# Approximate values from a learned model

[ML-r²SCAN+rVV10] amorphous silicon calcium oxide (Si0.57Ca0.43O1.57) (remark: a learned potential made the glass): density (d) = 2.74 g/cm³
[ML-r2SCAN] CuMg(WO4)2 (P21/c) (remark: without LO-TO splitting): highest Γ-point phonon frequency = 925 1/cm